{"formula": "Mo5B4", "sg": "Cmcm", "xc": "ML-r2SCAN", "formation energy [eV/atom]": -0.45}
{"formula": "La2VInAgRh2", "sg": "P63/mmc", "case": "(11-23) surface", "xc": "ML-r2SCAN", "E_surf [J/m²]": 1.13}